| crystal | space group | theory | unscreened plasma energy of the conduction electrons [eV] |
|---|---|---|---|
| C4PtAu2 | R-3m | ML-r²SCAN | 3.65 |
| Sr4Pd2Ga3 | C2/m, no. 12 | ML-r²SCAN | 3.12 |
| TiNiZn | P-62m | ML-r²SCAN | 3.13 |
| Sc8GeBi3Te4 | R-3, no. 148 | ML-r²SCAN | 3.04 |
| YPtAu | I4mm | ML-r²SCAN | 4.57 |
| Ca3Al5 | Cmcm | ML-r²SCAN | 2.94 |
| MgZr2Ni6 | C2/m, no. 12 | ML-r²SCAN | 3.16 |
| V2Se | C2/m, no. 12 | ML-r²SCAN | 1.61 |
| Ba2Y2Rh3 | R-3m, no. 166 | ML-r²SCAN | 3.08 |
| Sr3La2Y4Mg4 | P4/mmm | ML-r²SCAN | 2.12 |
| Sc4RhGa | I422 | ML-r²SCAN | 2.14 |
| AuCu5Fe6 | Cmmm | ML-r²SCAN | 5.98 |